Machine-learning estimates, not calculations

| Formula | Method | Ideal work of separation (W_sep) [J m⁻²] |
|---|---|---|
| P63/mmc Os(0001) on Pnma ZrPtGe(001) | surrogate r²SCAN+rVV10 | 4.01 |
| orthorhombic NiSb2(010) on a hexagonal Ti5Si3(10-10) substrate | surrogate r²SCAN+rVV10 | 2.67 |